Surrogate-model predictions

- SiO2(001) (I-42d)/CaZn2As2(0001) (P-3m1) junction: estimated r²SCAN+rVV10 work of separation 1.1 J/m²
- Rb2TeCl6(111) (Fm-3m)/Mg2Sn(111) (Fm-3m) junction: estimated r²SCAN+rVV10 work of separation 0.6 J/m²
- P63/mmc Co(0001) on Cmcm YGe(010): estimated r²SCAN+rVV10 work of separation 3.2 J/m²
- P6/mmm YCu5(11-21) on I4/mmm Mn2Au(001): estimated r²SCAN+rVV10 work of separation 2.7 J/m²
- Pm-3m ZrRh3(100) on I4/mmm SnF4(001): estimated r²SCAN+rVV10 (remark: this method failed a lab check: work of separation) work of separation 1.5 J/m²
- Pm-3m YbPd(111) on P63/mmc Hf(10-10): estimated r²SCAN+rVV10 work of separation 3.3 J/m²
- Rh(111) bonded to TiAl-terminated Ti3AlN(001) (antiperovskite type): estimated r²SCAN+rVV10 (remark: this method has passed no lab check, and failed one on pairs that react) work of separation 4.8 J/m²
- YZn(100) (Pm-3m)/KZnF3(100) (Pm-3m) junction: estimated r²SCAN+rVV10 (remark: this method failed a lab check: work of separation) work of separation 2.5 J/m²
- P-6m2 WC(10-10) on P63/mmc Pt2Si3(0001): estimated r²SCAN+rVV10 work of separation 3.3 J/m²
- Ta(100) (Im-3m)/MgSiAs2(001) (I-42d) junction: estimated r²SCAN+rVV10 (remark: this method failed a lab check: work of separation) work of separation 3.3 J/m²
- Ru7B3(10-10) (P63mc)/GaO2H(100) (Pnma) junction: estimated r²SCAN+rVV10 (remark: this method failed a lab check: work of separation) work of separation 1.3 J/m²
- MnPt(101) (P4/mmm)/Ga2O3(100) (C2/m) junction: estimated r²SCAN+rVV10 (remark: this method failed a lab check: work of separation) work of separation 1.1 J/m²